Surrogate-model predictions

Task: estimate the surrogate HSE06 result for substitutional niobium on the aluminum sublattice next to an aluminum interstitial in α-Al2O3 (remark: shallow levels aren't counted).
Answer: ε(+3/+2) − E_V 5.14 eV

Task: estimate the surrogate HSE06 result for an interstitial H atom paired with the Si vacancy at nearest-neighbour distance in quartz (SiO2) (space group P3221) (remark: shallow levels aren't counted).
Answer: -1/-2 level relative to the VBM 4.89 eV

Task: estimate the ML-predicted HSE06 result for Fe on Hf's site next to interstitial Cu in o-HfO2 (space group Pca21) (remark: shallow levels aren't counted).
Answer: ε(+3/+2) − E_V 0.5 eV